Compound; Theory; Remark; n-type Schottky barrier height [eV]
Fm-3m Co(100) on Pnnm CaBr2(010), fit 2; ML-r2SCAN+rVV10 with HSE06 band edges; this method failed a lab check; 2.57
Im-3m Ta(111) on I-42d CuInTe2(110); ML-r2SCAN+rVV10 with HSE06 band edges; this method failed a lab check; 0.31
Fm-3m Li3Sb(110) with a Fd-3m LiZn(100) overlayer, fit 2; ML-r2SCAN+rVV10 with HSE06 band edges; this method failed a lab check; 0.43
P4/nmm LaCuOS(001) with a Fm-3m NiSi2(111) overlayer; ML-r2SCAN+rVV10 with HSE06 band edges; this method failed a lab check; 1.99
P63/mmc Ti(10-10) on R-3m KLaS2(10-14); ML-r2SCAN+rVV10 with HSE06 band edges; this method failed a lab check; 0.41
R-3m CaCN2(01-12) with a Pm-3m VIr3(110) overlayer; ML-r2SCAN+rVV10 with HSE06 band edges; this method failed a lab check; 2.27
Pm-3m SrTiO3(110) with a C2/m Pt3Si(10-1) overlayer; ML-r2SCAN+rVV10 with HSE06 band edges; this method failed a lab check; 0.32
Pm-3m AuZn(100) on Fm-3m LiF(100); ML-r2SCAN+rVV10 with HSE06 band edges; this method failed a lab check; 5.20